Neural-network predictions for known or invented materials (not simulated directly):

ML-r²SCAN gives the Ca-Au-Zn-Al compound CaAuZn2Al (Pm) a resistivity times mean free path of 11.5 ×10⁻¹⁶ Ω m².